Machine-learning estimates, not calculations

ML-DFT-HSE06 gives a substitutional N impurity at the O site next to the O vacancy in polar orthorhombic HfO$_2$ in Pca2$_1$ an E$_b$ ($\mathrm{N_{O}}^{+}$ + $\mathrm{V_{O}}^{2+}$ ⇌ ($\mathrm{N_{O}}$–$\mathrm{V_{O}}$)$^{3+}$, > 0 is attractive) of 0.34 eV.
ML-estimated DFT-HSE06 predicts that a titanium divacancy in rutile (TiO$_2$) (remark: shallow levels aren't counted) has a trap level E$_t$ − E$_v$ (0/4-) of 1.11 eV.
estimated DFT-HSE06 predicts that a substitutional Be impurity at the In site next to a substitutional F impurity at the O site in bixbyite In$_2$O$_3$ has an E$_b$ (neutral defects, > 0 is attractive) of 2.36 eV.
ML-predicted DFT-HSE06 gives Li on Ga's site next to interstitial Cu in β-Ga2O3 in C2/m an E$_b$ (neutral defects, > 0 is attractive) of 5.99 eV.
ML-DFT-r2SCAN predicts that Ag interstitial migration in ZrO$_2$ in P2$_1$/c (monoclinic, neutral) has a migration barrier of 1.95 eV.
ML-estimated DFT-HSE06 predicts that a substitutional F impurity at the O site next to a substitutional W impurity at the Sc site in cubic Sc$_2$O$_3$ in Ia-3 (remark: shallow levels aren't counted) has a trap depth E$_c$ − E$_t$ (2-/3-) of 0.04 eV.
surrogate DFT-HSE06 predicts that an Au substitutional next to a Sn substitutional in diamond cubic Si has an E$_b$ (neutral defects, > 0 is attractive) of 0.22 eV.
surrogate DFT-r2SCAN gives diffusion of the $\mathrm{I_{Se}}$-$\mathrm{V_{Se}}$ complex in ZnSe in F-43m (zinc-blende, +3 charge state) a migration barrier of 1.73 eV.